## crystalline W3Al on amorphous HfSiO4
ML-DFT-r2SCAN results
remark: a learned potential made the glass; this method failed a lab check
effective work function: 4.27 eV

## interface between largely disordered Zn3Zr and HfSiO4
ML-DFT-r2SCAN results
remark: a learned potential made the glass; this method failed a lab check
effective work function: 3.95 eV

## interface between Ti3Mo and HfO2
ML-DFT-r2SCAN results
remark: a learned potential made the glass; this method failed a lab check
effective work function: 3.59 eV

## interface between crystalline MoTiN2 and SiO2
ML-DFT-r2SCAN results
remark: a learned potential made the glass; this method failed a lab check
effective work function: 3.60 eV

## interface between crystalline CrTa and HfSiO4
ML-DFT-r2SCAN results
remark: a learned potential made the glass; this method failed a lab check
effective work function: 4.15 eV

## interface between crystalline LuSrN2 and HfO2, interfacial oxygen 2 nm⁻²
ML-DFT-r2SCAN results
remark: a learned potential made the glass; this method failed a lab check
effective work function: 3.70 eV

## interface between HfLu and SiO2
ML-DFT-r2SCAN results
remark: a learned potential made the glass; this method failed a lab check
effective work function: 3.34 eV

## interface between Ga3Ir and ZrO2
ML-DFT-r2SCAN results
remark: a learned potential made the glass; this method failed a lab check
effective work function: 3.87 eV

## interface between Ni3Ta and Al2O3
ML-DFT-r2SCAN results
remark: a learned potential made the glass; this method failed a lab check
effective work function: 4.23 eV

## Cr3Ca on amorphous SiO2
ML-DFT-r2SCAN results
remark: a learned potential made the glass; this method failed a lab check
effective work function: 3.05 eV

## interface between crystalline Au3Zr and HfO2, interfacial oxygen 4.5 nm⁻²
ML-DFT-r2SCAN results
remark: a learned potential made the glass; this method failed a lab check
effective work function: 4.68 eV

## crystalline Ta3ZrN4 on amorphous ZrO2 with 7 O/nm² between them
ML-DFT-r2SCAN results
remark: a learned potential made the glass; this method failed a lab check
effective work function: 4.45 eV

## interface between crystalline TaMoN2 and Al2O3
ML-DFT-r2SCAN results
remark: a learned potential made the glass; this method failed a lab check
effective work function: 4.86 eV

## interface between crystalline W3AgC4 and ZrO2, interfacial oxygen 4.5 nm⁻²
ML-DFT-r2SCAN results
remark: a learned potential made the glass; this method failed a lab check
effective work function: 4.28 eV

## ReCu on amorphous HfO2
ML-DFT-r2SCAN results
remark: a learned potential made the glass; this method failed a lab check
effective work function: 4.02 eV

## interface between crystalline HfNbC2 and HfO2
ML-DFT-r2SCAN results
remark: a learned potential made the glass; this method failed a lab check
effective work function: 4.02 eV

## interface between W3Os and ZrO2
ML-DFT-r2SCAN results
remark: a learned potential made the glass; this method failed a lab check
effective work function: 4.13 eV

## interface between largely disordered SrY and ZrO2
ML-DFT-r2SCAN results
remark: a learned potential made the glass; this method failed a lab check
effective work function: 3.48 eV

## interface between Ni3Ir and HfO2, interfacial oxygen 7 nm⁻²
ML-DFT-r2SCAN results
remark: a learned potential made the glass; this method failed a lab check
effective work function: 5.56 eV

## interface between crystalline Ti3Cd and HfSiO4, interfacial oxygen 2 nm⁻²
ML-DFT-r2SCAN results
remark: a learned potential made the glass; this method failed a lab check
effective work function: 3.95 eV

## interface between crystalline NbVN2 and HfO2, interfacial oxygen 4.5 nm⁻²
ML-DFT-r2SCAN results
remark: a learned potential made the glass; this method failed a lab check
effective work function: 5.12 eV

## interface between crystalline NbW and SiO2
ML-DFT-r2SCAN results
remark: a learned potential made the glass; this method failed a lab check
effective work function: 4.09 eV

## interface between crystalline V3Pb and HfO2, interfacial oxygen 4.5 nm⁻²
ML-DFT-r2SCAN results
remark: a learned potential made the glass; this method failed a lab check
effective work function: 3.98 eV

## interface between Tc3Nb and HfO2
ML-DFT-r2SCAN results
remark: a learned potential made the glass; this method failed a lab check
effective work function: 3.97 eV

## interface between crystalline Nb3Ca and Al2O3
ML-DFT-r2SCAN results
remark: a learned potential made the glass; this method failed a lab check
effective work function: 3.40 eV

## interface between ReW and HfO2
ML-DFT-r2SCAN results
remark: a learned potential made the glass; this method failed a lab check
effective work function: 4.00 eV

## interface between crystalline Pt3Os and ZrO2
ML-DFT-r2SCAN results
remark: a learned potential made the glass; this method failed a lab check
effective work function: 5.05 eV

## interface between largely disordered Al and ZrO2
ML-DFT-r2SCAN results
remark: a learned potential made the glass; this method failed a lab check
effective work function: 3.63 eV

## interface between Cu3Ga and Al2O3
ML-DFT-r2SCAN results
remark: a learned potential made the glass; this method failed a lab check
effective work function: 4.10 eV

## W3Al on amorphous HfO2
ML-DFT-r2SCAN results
remark: a learned potential made the glass; this method failed a lab check
effective work function: 3.71 eV

## interface between InSi3 and Al2O3, interfacial oxygen 7 nm⁻²
ML-DFT-r2SCAN results
remark: a learned potential made the glass; this method failed a lab check
effective work function: 4.40 eV

## interface between TiY and Al2O3
ML-DFT-r2SCAN results
remark: a learned potential made the glass; this method failed a lab check
effective work function: 3.38 eV